formula, functional, remark, VBM of the first layer relative to the second layer [eV]
GaAs0.3125Sb0.6875/InP on GaSb(110), ML-HSE06 with spin–orbit coupling, this method failed a lab check, 0.78
CdSe0.625S0.375–Ge heterointerface (substrate: GaAs(001)), ML-HSE06 with spin–orbit coupling, this method failed a lab check, -1.34